formula  functional  remark  ΔVth [V]
amorphous SiO2/HfO2 with a mixed-oxide dipole layer (50% Ce, 50% Ga)  ML-DFT (r2SCAN)  a learned potential made the glass; this method failed a lab check; the HfO2 is largely crystalline  -0.279
amorphous SiO2/HfO2 with a mixed-oxide dipole layer (75% Y, 25% Zr)  ML-DFT (r2SCAN)  a learned potential made the glass; this method failed a lab check; the HfO2 is largely crystalline  -0.307
amorphous SiO2/HfO2 with a mixed-oxide dipole layer (75% Nd, 25% Sn)  ML-DFT (r2SCAN)  a learned potential made the glass; this method failed a lab check; the HfO2 is largely crystalline  -0.462
amorphous SiO2/HfO2 with a mixed-oxide dipole layer (50% Sc, 50% Yb)  ML-DFT (r2SCAN)  a learned potential made the glass; this method failed a lab check; the HfO2 is largely crystalline  -0.179
amorphous SiO2/HfO2 with a mixed-oxide dipole layer (50% In, 50% Th)  ML-DFT (r2SCAN)  a learned potential made the glass; this method failed a lab check; the HfO2 is largely crystalline  -0.214
amorphous SiO2/HfO2 with a mixed-oxide dipole layer (75% Ba, 25% Sr)  ML-DFT (r2SCAN)  a learned potential made the glass; this method failed a lab check; the HfO2 is largely crystalline  -1.325
amorphous SiO2/HfO2 with a mixed-oxide dipole layer (50% Pr, 50% Ta)  ML-DFT (r2SCAN)  a learned potential made the glass; this method failed a lab check; the HfO2 is largely crystalline  -0.326
amorphous SiO2/HfO2 with a mixed-oxide dipole layer (75% Ti, 25% Nd)  ML-DFT (r2SCAN)  a learned potential made the glass; this method failed a lab check; the HfO2 is largely crystalline  -0.186
amorphous SiO2/HfO2 with a mixed-oxide dipole layer (50% Dy, 50% Y)  ML-DFT (r2SCAN)  a learned potential made the glass; this method failed a lab check; the HfO2 is largely crystalline  -0.390
amorphous SiO2/HfO2 with an oxide layer of 75% Sr and 25% W  ML-DFT (r2SCAN)  a learned potential made the glass; this method failed a lab check; the HfO2 is largely crystalline  -0.915
amorphous SiO2/HfO2 gate stack with SnO_x dipole layer  ML-DFT (r2SCAN)  a learned potential made the glass; this method failed a lab check; the HfO2 is largely crystalline  -0.016
amorphous SiO2/HfO2 with a mixed-oxide dipole layer (50% Ba, 50% U)  ML-DFT (r2SCAN)  a learned potential made the glass; this method failed a lab check; the HfO2 is largely crystalline  -0.599
amorphous SiO2/HfO2 gate stack with PoO_x dipole layer  ML-DFT (r2SCAN)  a learned potential made the glass; this method failed a lab check; the HfO2 is largely crystalline  -0.844
amorphous SiO2/HfO2 with an oxide layer of 50% Lu and 50% Yb  ML-DFT (r2SCAN)  a learned potential made the glass; this method failed a lab check; the HfO2 is largely crystalline  -0.262
amorphous SiO2/HfO2 with a mixed-oxide dipole layer (75% U, 25% Lu)  ML-DFT (r2SCAN)  a learned potential made the glass; this method failed a lab check; the HfO2 is largely crystalline  -0.140
amorphous SiO2/HfO2 with a mixed-oxide dipole layer (75% Y, 25% In)  ML-DFT (r2SCAN)  a learned potential made the glass; this method failed a lab check; the HfO2 is largely crystalline  -0.330
amorphous SiO2–HfO2 dielectric stack whose tungsten oxide interlayer contains 3.6×10¹⁴ cations per square centimetre  ML-DFT (r2SCAN)  a learned potential made the glass; this method failed a lab check; the HfO2 is largely crystalline  -0.222
amorphous SiO2/HfO2 with an oxide layer of 75% Dy and 25% Ho  ML-DFT (r2SCAN)  a learned potential made the glass; this method failed a lab check; the HfO2 is largely crystalline  -0.374
amorphous SiO2/HfO2 with an oxide layer of 75% Ac and 25% Dy  ML-DFT (r2SCAN)  a learned potential made the glass; this method failed a lab check; the HfO2 is largely crystalline  -0.549
amorphous SiO2/HfO2 with a mixed-oxide dipole layer (75% W, 25% Ta)  ML-DFT (r2SCAN)  a learned potential made the glass; this method failed a lab check; the HfO2 is largely crystalline  -0.216
amorphous SiO2/HfO2 with a mixed-oxide dipole layer (50% Ba, 50% Tc)  ML-DFT (r2SCAN)  a learned potential made the glass; this method failed a lab check; the HfO2 is largely crystalline  -0.876
amorphous SiO2/HfO2 with a mixed-oxide dipole layer (75% Ti, 25% Sn)  ML-DFT (r2SCAN)  a learned potential made the glass; this method failed a lab check; the HfO2 is largely crystalline  -0.130
amorphous SiO2/HfO2 with an oxide layer of 50% Mg and 50% Pm  ML-DFT (r2SCAN)  a learned potential made the glass; this method failed a lab check; the HfO2 is largely crystalline  -0.460
amorphous SiO2/HfO2 with a mixed-oxide dipole layer (75% Ta, 25% Cs)  ML-DFT (r2SCAN)  a learned potential made the glass; this method failed a lab check; the HfO2 is largely crystalline  -0.804